Estimates for ideal, clean interfaces

Task: estimate the ML-r2SCAN+rVV10 result for cubic BaSnO3(110) with a monoclinic BiSe2(100) overlayer.
Answer: work of interfacial separation 1.26 J m-2

Q: What does ML-r2SCAN+rVV10 give for fcc Pt(111) with a tetragonal Ir3Si(110) overlayer?
A: The work of interfacial separation is 4.56 J m-2.

Q: What does ML-r2SCAN+rVV10 give for Pb(001) on CeO2(110) (remark: this method failed a lab check: a work of adhesion's change between two substrates)?
A: The work of separation (WoS) is 0.8 J m-2.

Task: estimate the ML-r2SCAN+rVV10 result for tetragonal FePt(100) with a cubic ScPt3(100) overlayer.
Answer: work of interfacial separation 4.53 J m-2

Q: What does ML-r2SCAN+rVV10 give for tetragonal HgCdTe2(112) [zincblende (110)] with a cubic LaPt2(110) overlayer (remark: this method failed a lab check: work of separation)?
A: The work of interfacial separation is 1.65 J m-2.

Task: estimate the ML-r2SCAN+rVV10 result for Na(110) on YB-terminated YB2(11−21) (remark: this method has passed no lab check, and failed one on pairs that react).
Answer: work of separation (WoS) 0.94 J m-2

Task: estimate the ML-r2SCAN+rVV10 result for cubic LaMg2(111) with a tetragonal CoSn2(100) overlayer.
Answer: work of interfacial separation 2.47 J m-2

Q: What does ML-r2SCAN+rVV10 give for hexagonal ScB2(11-20) with a fcc Au(110) overlayer?
A: The work of interfacial separation is 3.07 J m-2.

Task: estimate the ML-r2SCAN+rVV10 result for Cmcm HfSi2(010) on Fm-3m Ag(110).
Answer: work of interfacial separation 2.12 J m-2

Q: What does ML-r2SCAN+rVV10 give for cubic MgPd(110) with a hexagonal Y5Ge3(10-10) overlayer?
A: The work of interfacial separation is 2.41 J m-2.

Q: What does ML-r2SCAN+rVV10 give for Fm-3m Al(111) on Pbam Ca2SnO4(010) (remark: this method failed a lab check: work of separation)?
A: The work of interfacial separation is 2.17 J m-2.

Q: What does ML-r2SCAN+rVV10 give for cubic PbS(111) with a rhombohedral SbI3(01-12) overlayer?
A: The work of interfacial separation is 0.31 J m-2.